Estimated by a model fitted to DFT

estimated HSE06 run on ZB GaAs, sodium replacing gallium next to iron at an interstitial site (remark: shallow levels aren't counted) finished: transition level above valence band (0/-1) = 0.25 eV
ML-estimated HSE06 run on cubic C (space group Fd-3m), carbon self-interstitial next to fluorine at an interstitial site (remark: shallow levels aren't counted) finished: transition level above valence band (-1/-2) = 5.14 eV
ML-predicted HSE06 run on wurtzite GaN (space group P63mc), gallium-on-nitrogen antisite defect next to fluorine at an interstitial site (remark: shallow levels aren't counted) finished: transition level above valence band (+3/+1) = 1.18 eV
estimated HSE06 run on monoclinic HfO2, barium replacing hafnium next to iron at an interstitial site (remark: shallow levels aren't counted) finished: transition level above valence band (+2/+1) = 1.29 eV
estimated HSE06 run on wurtzite ZnO, barium replacing zinc next to fluorine at an interstitial site (remark: shallow levels aren't counted) finished: transition level above valence band (+1/0) = 0.14 eV
ML-predicted HSE06 run on monoclinic ZrO2 (space group P21/c), potassium replacing zirconium next to the zirconium vacancy (remark: shallow levels aren't counted) finished: transition level above valence band (-3/-5) = 2.47 eV
ML-HSE06 run on α-Al2O3, barium replacing aluminum next to hafnium replacing aluminum (remark: shallow levels aren't counted) finished: transition level above valence band (+1/0) = 1.2 eV
estimated HSE06 run on diamond cubic Si (space group Fd-3m), substitutional gallium next to substitutional yttrium (remark: shallow levels aren't counted) finished: transition level above valence band (+1/0) = 0.28 eV
ML-HSE06 run on α-quartz GeO2, phosphorus replacing germanium next to scandium replacing germanium (remark: shallow levels aren't counted) finished: transition level above valence band (+1/0) = 1.07 eV
ML-predicted HSE06 run on 4H-SiC, gold replacing silicon next to gallium replacing silicon (remark: shallow levels aren't counted) finished: transition level above valence band (-2/-3) = 2.32 eV
surrogate HSE06 run on tetragonal SrTiO3 (space group I4/mcm), Fe on Ti's site next to a vacancy of Sr (remark: shallow levels aren't counted) finished: transition level above valence band (-3/-4) = 3.19 eV
ML-HSE06 run on α-quartz SiO2 (space group P3221), silver replacing silicon next to arsenic replacing oxygen (remark: shallow levels aren't counted) finished: transition level above valence band (0/-1) = 3.24 eV
ML-predicted HSE06 run on bixbyite In2O3 (space group Ia-3), La on In's site next to interstitial Mn (remark: shallow levels aren't counted) finished: transition level above valence band (+1/0) = 2.53 eV
estimated HSE06 run on β-Si3N4, barium replacing silicon next to chromium at an interstitial site (remark: shallow levels aren't counted) finished: transition level above valence band (+2/+1) = 0.99 eV
estimated HSE06 run on monoclinic ZrHfO4 (space group Pc), tungsten replacing zirconium next to the hafnium vacancy, atomically ordered alloy (remark: shallow levels aren't counted) finished: transition level above valence band (-5/-7) = 5.5 eV
ML-estimated HSE06 run on zincblende SiGe, tin replacing silicon next to iron at an interstitial site, atomically ordered alloy (remark: shallow levels aren't counted) finished: transition level above valence band (+1/0) = 0.52 eV
ML-HSE06 run on monoclinic ZnGaInO4 (space group P2/m), calcium replacing indium next to rhenium replacing gallium, atomically ordered alloy (remark: shallow levels aren't counted) finished: transition level above valence band (+1/0) = 2.58 eV
ML-estimated HSE06 run on 2H-WSe2, iron replacing tungsten next to phosphorus replacing tungsten (remark: shallow levels aren't counted) finished: transition level above valence band (0/-1) = 0.31 eV
surrogate HSE06 run on zincblende CdTe, indium replacing cadmium next to beryllium at an interstitial site (remark: shallow levels aren't counted) finished: transition level above valence band (+3/+1) = 1.05 eV
surrogate HSE06 run on wurtzite BeO (space group P63mc), silver replacing beryllium next to indium replacing beryllium (remark: shallow levels aren't counted) finished: transition level above valence band (0/-2) = 7.65 eV
ML-estimated HSE06 run on HfSiO4 (space group I41/amd), La on Hf's site next to Zn on Hf's site (remark: shallow levels aren't counted) finished: transition level above valence band (-2/-3) = 1.79 eV
estimated HSE06 run on wurtzite AlN (space group P63mc), C on N's site next to interstitial Mn (remark: shallow levels aren't counted) finished: transition level above valence band (+2/+1) = 1.63 eV
ML-HSE06 run on diamond-cubic Ge (space group Fd-3m), tellurium-vacancy complex (remark: shallow levels aren't counted) finished: transition level above valence band (+1/0) = 0.02 eV
ML-estimated HSE06 run on B3 AlAs, molybdenum replacing aluminum next to antimony replacing aluminum (remark: shallow levels aren't counted) finished: transition level above valence band (0/-1) = 1.84 eV